A fitted model's guesses (not first-principles results)

Calculations on SrIn3Co8 (R3m) with ML-DFT (r2SCAN) yield a bulk modulus of 106 GPa.
Calculations on TaTi$_{2}$C$_{2}$N (P$\bar{3}$m1, trigonal) with ML-DFT (r2SCAN) yield a bulk modulus of 298 GPa.
Calculations on GaSmO$_{3}$ (R$\bar{3}$c, rhombohedral) with ML-r²SCAN+rVV10 yield a bulk modulus of 200 GPa.
With ML-DFT (r2SCAN), we obtain for Bi$_{2}$Au$_{2}$Pd (C2/m, monoclinic) a bulk modulus of 90 GPa.
Calculations on Nb5P3 (P63/mcm) with ML-DFT (r2SCAN) yield a bulk modulus of 204 GPa.
With ML-r²SCAN+rVV10, we obtain for Hf3CBi2 (Immm) a bulk modulus of 62 GPa.
With ML-DFT (r2SCAN), we obtain for Y2Pd3Al5 (Ibam) a bulk modulus of 110 GPa.
With ML-DFT (PBEsol), we obtain for Cu$_{4}$Rh$_{2}$K$_{2}$P$_{5}$ (I4/mmm, tetragonal) a bulk modulus of 67 GPa.
Calculations on Zn$_{4}$Pd$_{2}$Zr$_{3}$ (Cccm, orthorhombic) with ML-DFT (r2SCAN) yield a bulk modulus of 128 GPa.
With ML-DFT (LDA), we obtain for Al$_{5}$Os (I4/mcm, tetragonal) a bulk modulus of 124 GPa.
With ML-DFT (r2SCAN), we obtain for Y$_{2}$Sr$_{3}$Si$_{3}$ (R$\bar{3}$m, rhombohedral) a bulk modulus of 40.9 GPa.
Calculations on Ga$_{4}$BeS$_{7}$ (Imm2, orthorhombic) with ML-r²SCAN+rVV10 yield a bulk modulus of 49.3 GPa.
Calculations on Ca23BeTh4O32 (Cmmm) with ML-DFT (r2SCAN) yield a bulk modulus of 107 GPa.
With ML-DFT (r2SCAN), we obtain for Ta3SiN4 (Pm-3m) a bulk modulus of 285 GPa.
Calculations on Y4PC2ClO8 (P3) with ML-DFT (r2SCAN) yield a bulk modulus of 109 GPa.
With ML-DFT (r2SCAN), we obtain for TlSc$_{2}$N (P6$_{3}$/mmc, hexagonal) a bulk modulus of 110 GPa.
With ML-DFT (r2SCAN), we obtain for Ba6Al14Ga9Cu2Au2 (Pm) a bulk modulus of 60 GPa.
With ML-DFT (r2SCAN), we obtain for Sr(OH)2 (Cm) a bulk modulus of 46.4 GPa.
Calculations on Y6InSe2 (Pnma) with ML-r²SCAN+rVV10 yield a bulk modulus of 63 GPa.
Calculations on ZnLa$_{4}$O$_{2}$ (Cmcm, orthorhombic) with ML-r²SCAN+rVV10 yield a bulk modulus of 75 GPa.
With ML-DFT (r2SCAN), we obtain for Ca2MgPd4Sb3 (P-4m2) a bulk modulus of 84 GPa.
Calculations on CrBiCa$_{2}$O$_{6}$ (Cmc2$_{1}$, orthorhombic) with ML-r²SCAN+rVV10 yield a bulk modulus of 75 GPa.
With ML-r²SCAN+U, we obtain for CoCa$_{3}$O$_{6}$ (C2, monoclinic) a bulk modulus of 108 GPa.
With ML-DFT (r2SCAN), we obtain for PdTi4S8 (C2/m) a bulk modulus of 63 GPa.